Machine-learning estimates, not calculations

zinc-blende SiGe, Vac_{Si}-Cr_{i}, ordered alloy / ML-predicted hybrid DFT (HSE06) (remark: shallow levels aren't counted) / transition level below conduction band (-1/-2) 0.2 eV